Learned estimates of DFT results for real and hypothetical materials (not calculations):

compound; method; remark; gate threshold voltage shift [V]
SiO2/HfO2 (amorphous, oxide dipole layer with La/Sc = 75/25); ML-r2SCAN; "a learned potential made the glass; this method failed a lab check; the HfO2 is largely crystalline"; -0.540
SiO2/HfO2 (amorphous, oxide dipole layer with Ba/U = 75/25); ML-r2SCAN; "a learned potential made the glass; this method failed a lab check; the HfO2 is largely crystalline"; -0.906
SiO2/HfO2 (amorphous, oxide dipole layer with Lu/Tl = 75/25); ML-r2SCAN; "a learned potential made the glass; this method failed a lab check; the HfO2 is largely crystalline"; -0.482
amorphous SiO2/HfO2 with an oxide layer of 75% Po and 25% Bi; ML-r2SCAN; "a learned potential made the glass; this method failed a lab check; the HfO2 is largely crystalline"; -0.821